Machine-learning estimates, not calculations

According to ML-estimated r2SCAN+rVV10, Pm-3m VTc(110) on P21/c Bi2O3(10-1) (remark: this method failed a lab check: work of separation) has a work of separation of 1.49 J m⁻².

At the ML-estimated r2SCAN+rVV10 level, HfW₂ (100) with a thorium monoselenide (100) overlayer shows a work of separation of 2.59 J m⁻².